Surrogate-model predictions

estimated r²SCAN+rVV10 predicts that the α-Ta (100)/α-Tl (0001) interface has a work of separation of 2.25 J/m². estimated r²SCAN+rVV10 gives the cubic InP (100)/tetragonal FeF2 (101) interface a work of separation of 0.6 J/m². estimated r²SCAN+rVV10 predicts that Al(001) on Mo-ended MoB2(0001) (rhombohedral MoB2 structure) (remark: this method has passed no lab check, and failed one on pairs that react) has a work of separation of 4.4 J/m². estimated r²SCAN+rVV10 gives the rhombohedral Al6Ge5 (10-11)/tetragonal InGaSb2 (100) [zincblende (110)] interface a work of separation of 1.12 J/m².